Estimated by a model fitted to DFT

When Fe_Sc bound to a nearest-neighbour Sc vacancy carrying total charge -3 in Sc2O3 (bixbyite) is calculated with ML-r2SCAN, the migration barrier is 2.38 eV.
We ran surrogate HSE06 on the 1NN complex of substitutional In on the B site with an interstitial C atom in bulk hexagonal BN (remark: shallow levels aren't counted) and found that its location of ε(-1/-2) above the valence band edge is 4.21 eV.
When K in place of one Ga atom beside C in place of one N atom in wurtzite GaN is calculated with ML-HSE06, the defect-pair binding energy for C_N(-1) + K_Ga(0) → C_N–K_Ga(-1) is 0.84 eV.
We ran surrogate HSE06 on Ba on Ga's site next to interstitial O in beta-Ga2O3 in C2/m (remark: shallow levels aren't counted) and found that its ε(-1/-3) − E_V is 3.49 eV.
When substitutional arsenic on the oxygen sublattice paired with a chlorine atom occupying an oxygen site in bixbyite In2O3 in Ia-3 is calculated with estimated HSE06, the binding energy for all-neutral constituents is 1.16 eV.
We ran surrogate HSE06 on the first-neighbour pair formed by a single O atom replacing Se and Mg substituting for W in 2H-WSe2 in P63/mmc (remark: shallow levels aren't counted) and found that its -1/-2 ionization level above the VBM is 0.68 eV.
When the nearest-neighbour pair of a single Ti atom replacing Hf and the Te_O substitutional defect in monoclinic HfO2 in P21/c is calculated with ML-HSE06, the binding energy, neutral complex from neutral partners is 1.09 eV.
When a complex of a vacant Al site and substitutional Be on the Al site at nearest-neighbour separation in sapphire (Al2O3) is calculated with ML-HSE06, the defect-pair binding energy for Be_Al(-1) + v_Al(0) → Be_Al–v_Al(-1) is 0.74 eV.